A fitted model's guesses for real and hypothetical materials

With ML-r2SCAN+rVV10 with HSE06 band edges, we obtain for yttrium platinum antimonide (100) on a hexagonal cadmium sulfide (10-10) substrate a hole barrier from YPtSb into CdS of 2.25 eV.
With ML-r2SCAN+rVV10 with HSE06 band edges, we obtain for Pt2Ge(10-10) on top of copper aluminum disulfide (101) (remark: this method failed a lab check) an electron barrier height of 2.02 eV.
With ML-GGA-PBEsol, we obtain for Sr12Fe5Al in Immm a rigidity modulus of 11.8 GPa.
Calculations on a stack with a mixed oxide of dysprosium (50%) and ytterbium (50%) between amorphous SiO2 and amorphous HfO2 at a coverage of 3.6×10¹⁴ cations/cm² with ML-r²SCAN (remark: a learned potential made the glass; this method failed a lab check; the HfO2 is largely crystalline) yield a ΔVt of -0.339 V.
With ML-r²SCAN, we obtain for amorphous ScBCN (atomic ratio Sc:B:C:N = 19:26:29:26, mass density 2.743 g cm⁻³) (remark: a learned potential made the glass) a static dielectric constant of 13.7.
Calculations on a dilute Ir solute in In in Fm-3m with ML-r²SCAN yield a solution enthalpy referenced to the pure solute element of 0.55 eV.
Calculations on the (010) facet of monoclinic Sb2TeS2 in C2/m with an ML model of the study of adsorption in HSE06 (starting from r2SCAN+rVV10's structures) yield an energy of carbon adsorption with the Heyd–Scuseria–Ernzerhof (HSE06) functional of 4.73 eV.
With ML-r²SCAN, we obtain for a neutral Au vacancy in orthorhombic TlAuSb in Pna21 (Au-rich limit) an E_f of 0.77 eV.
With ML-GGA-PBEsol, we obtain for triclinic ReSm4C4 in P-1 (remark: 4f levels left out) an estimated band-gap energy of 0.00 eV.
Calculations on hexagonal Ti3CaN4 in P63/mmc with ML-HSE yield an estimated band-gap energy of 0.00 eV.
Calculations on the (110) surface of Rb2MgSnTe4 in I-42m with ML-r²SCAN yield an IP of 3.46 eV.
With ML-r²SCAN, we obtain for the (0001) facet of trigonal Au4Ga4Al2YSr2 in P3m1 an electron work function of 2.31 eV.
With ML-r2SCAN+rVV10, we obtain for the antimony–nickel anti-site defect pair in monoclinic Ni6ZnSr3Sb7 in P21 (charge: 0) an antisite pair formation energy (nearby sites) of 2.18 eV.
With ML-r²SCAN, we obtain for the (010) facet of orthorhombic Al2Zn3Ca in Cmcm a surface energy per unit area of 0.88 J m-2.
With ML-r2SCAN+rVV10 with HSE06 band edges, we obtain for barium fluoride (110) (fluorite type) with a vanadium(110) overlayer an electron barrier height of 2.16 eV.
Calculations on F-43m NiMnSb(100) on I-42d AgAlTe2(110) with ML-r2SCAN+rVV10 with HSE06 band edges (remark: this method failed a lab check) yield an electron barrier height of 1.11 eV.
With ML-r2SCAN+rVV10 with HSE06 band edges, we obtain for a H vacancy in triclinic Mg3Te6H14C17S in P-1 (in the growth limit that most favours this defect) (remark: further charges may be stable) a formation energy ΔE_f with the Fermi level at the center of the bandgap of 1.49 eV.
With ML-DD-r2SCANH with spin-orbit coupling, we obtain for monoclinic Be7Mg5As8 in Pm an estimated band-gap energy of 1.29 eV.
With ML-r2SCAN+rVV10, we obtain for NaCd2Cl5 in Cmcm a hole mass of 2.06 mₑ.
Calculations on hexagonal PdBa4O6 in P63/mmc with ML-r²SCAN yield an effective mass of electrons of 3.6 mₑ.
Calculations on SrY4As5 in P2/m with ML-r2SCAN+rVV10 yield a rigidity modulus of 41.3 GPa.
Calculations on tetragonal Co2Mo2Zr3Si2 in P4/mmm with ML-r²SCAN yield a bulk modulus B of 174 GPa.
With ML-HSE, we obtain for Zn4CdHg3C8N16 in Cmce an estimated band-gap energy of 3.34 eV.
With ML-r2SCAN+rVV10, we obtain for Al6In4Te6P2S3 in P2/c a ΔE_f of -0.65 eV atom⁻¹.
Calculations on MgFe2NbO6 in P1 with ML-HSE yield an ion-clamped dielectric constant of 4.87.
Calculations on zinc tin phosphide (110) on a silver orthosilicate (101) substrate with ML-r2SCAN+rVV10 with HSE06 band edges yield a hole barrier from ZnSnP2 into Ag4SiO4 of 0.76 eV.
Calculations on Ti3W2Cu in P4/mmm with ML-r²SCAN yield an estimated band-gap energy of 0.00 eV.
With ML-r²SCAN, we obtain for the (121) facet of orthorhombic Rh6VTi5 in Immm a surface energy per unit area of 2.28 J m-2.
With ML-r2SCAN+rVV10, we obtain for amorphous Zn–In–Ga–O (16.5 at.% Zn, 15.2 at.% In, 11.7 at.% Ga and 56.7 at.% O) (remark: a learned potential made the glass) a ΔE_f of -1.76 eV atom⁻¹.
Calculations on tetragonal Au6Rh6In3Zr2Hf4 in I4/mmm with ML-r²SCAN yield a rigidity modulus of 44.7 GPa.
Calculations on monoclinic Tc6Ga2Al2CaO28 in P21/c with ML-r2SCANh yield a total (electronic + ionic) dielectric constant of 6.29.
With ML-r²SCAN, we obtain for amorphous Si–Mg–O (27.3 at.% Si, 9.1 at.% Mg and 63.6 at.% O) (remark: a learned potential made the glass) a formation energy E_f of -2.91 eV atom⁻¹.